ML-r2SCAN gives monoclinic Zr6Ga6Ir2PtAu3 in C2/m a cohesive energy per atom with spin-orbit coupling (SOC) of 5.21 eV per atom.

ML-r2SCAN predicts that cubic MgAuScSn in F-43m has a cohesive energy per atom with spin-orbit coupling (SOC) of 3.60 eV per atom.

ML-r2SCAN gives tetragonal La2IrCuAs2O2 in P-4m2 a cohesive energy per atom with spin-orbit coupling (SOC) of 5.67 eV per atom.

ML-r2SCAN+rVV10 predicts that monoclinic Cs4AuI2Br in P2/m has a cohesive energy per atom with spin-orbit coupling (SOC) of 2.74 eV per atom.

ML-r2SCAN predicts that orthorhombic Ta8Ir4CN in Pmm2 has a cohesive energy per atom with spin-orbit coupling (SOC) of 7.65 eV per atom.

ML-r2SCAN+rVV10 gives trigonal Ca2YbTe3 in P-3m1 a cohesive energy per atom with spin-orbit coupling (SOC) of 4.11 eV per atom.

ML-r2SCAN predicts that rhombohedral Hf2MoOs3 in R-3m has a cohesive energy per atom with spin-orbit coupling (SOC) of 7.10 eV per atom.

ML-r2SCAN predicts that AlNi3 in Pm-3m has a cohesive energy per atom with spin-orbit coupling (SOC) of 4.70 eV per atom.

ML-r2SCAN predicts that tetragonal La2ZnAu3In4 in P-4m2 has a cohesive energy per atom with spin-orbit coupling (SOC) of 3.56 eV per atom.

ML-r2SCAN gives orthorhombic Y6CuAg5 in Immm a cohesive energy per atom with spin-orbit coupling (SOC) of 3.91 eV per atom.

ML-r2SCAN gives orthorhombic In5IrRu in Imma a cohesive energy per atom with spin-orbit coupling (SOC) of 3.47 eV per atom.

ML-r2SCAN predicts that trigonal Ba8Li4Al6Zn21Sn in P-3 has a cohesive energy per atom with spin-orbit coupling (SOC) of 2.21 eV per atom.

ML-r2SCAN gives monoclinic CaPb2S3 in P2_1/m a cohesive energy per atom with spin-orbit coupling (SOC) of 3.55 eV per atom.

ML-r2SCAN gives Ir4Sn3 in Immm a cohesive energy per atom with spin-orbit coupling (SOC) of 5.01 eV per atom.

ML-r2SCAN gives ZrAgSn2 in P4/nmm a cohesive energy per atom with spin-orbit coupling (SOC) of 3.92 eV per atom.

ML-r2SCAN+rVV10 predicts that Ca4Au2Bi5 in P2/m has a cohesive energy per atom with spin-orbit coupling (SOC) of 3.13 eV per atom.

ML-r2SCAN gives orthorhombic Ba2ZnSn3 in Pmm2 a cohesive energy per atom with spin-orbit coupling (SOC) of 3.05 eV per atom.

ML-r2SCAN predicts that cubic Sr2Au6Al in Fm-3m has a cohesive energy per atom with spin-orbit coupling (SOC) of 3.81 eV per atom.

ML-r2SCAN predicts that rhombohedral Er2CoGe4Ir in R3m has a cohesive energy per atom with spin-orbit coupling (SOC) of 4.97 eV per atom.

ML-r2SCAN gives cubic Fe2PtHg in Fm-3m a cohesive energy per atom with spin-orbit coupling (SOC) of 3.70 eV per atom.

ML-r2SCAN gives Sb5TeSe6 in C2/m a cohesive energy per atom with spin-orbit coupling (SOC) of 2.63 eV per atom.

ML-r2SCAN+rVV10 predicts that orthorhombic Y4Ni3Se in Cmmm has a cohesive energy per atom with spin-orbit coupling (SOC) of 4.99 eV per atom.

ML-r2SCAN gives monoclinic Ca4Au3Si in C2/c a cohesive energy per atom with spin-orbit coupling (SOC) of 3.72 eV per atom.

ML-r2SCAN gives La5ZnSi6Au5 in Amm2 a cohesive energy per atom with spin-orbit coupling (SOC) of 4.73 eV per atom.

ML-r2SCAN predicts that monoclinic Ni8LiGe2 in C2/m has a cohesive energy per atom with spin-orbit coupling (SOC) of 4.30 eV per atom.

ML-r2SCAN+rVV10 predicts that CaLa2NiBi in P4/mmm has a cohesive energy per atom with spin-orbit coupling (SOC) of 4.09 eV per atom.

ML-r2SCAN gives Sr3C3Te in P-6m2 a cohesive energy per atom with spin-orbit coupling (SOC) of 4.95 eV per atom.

ML-r2SCAN gives tetragonal Pd5GaTe in P4/mmm a cohesive energy per atom with spin-orbit coupling (SOC) of 4.03 eV per atom.

ML-r2SCAN+rVV10 gives rhombohedral GeSb3Te6 in R-3m a cohesive energy per atom with spin-orbit coupling (SOC) of 2.62 eV per atom.

ML-r2SCAN predicts that rhombohedral MgPt2Au in R-3m has a cohesive energy per atom with spin-orbit coupling (SOC) of 4.38 eV per atom.

ML-r2SCAN gives monoclinic Sb5Nb2O12 in C2/m a cohesive energy per atom with spin-orbit coupling (SOC) of 4.98 eV per atom.

ML-r2SCAN gives hexagonal Sc3CrSn4Au4 in P6_3/mmc a cohesive energy per atom with spin-orbit coupling (SOC) of 4.01 eV per atom.